Surrogate-model predictions

Within ML-predicted r2SCAN+rVV10, LaZn (110) on top of TiSi$_2$ (021) (Cmcm) is found to have a work of separation of 2.5 J/m².

I41md NbP(101) on P63/mmc Pt2Si3(0001) was studied in ML-predicted r2SCAN+rVV10, where its work of separation equals 2.6 J/m².

Zr$_3$AlN (021) on top of GeAsSe (001) was studied in ML-predicted r2SCAN+rVV10 (remark: this method failed a lab check: work of separation), where its work of separation equals 2.1 J/m².

Y$_2$C (10-14) on top of Y$_5$Ge$_3$ (10-10) was studied in ML-predicted r2SCAN+rVV10, where its work of separation equals 1.7 J/m².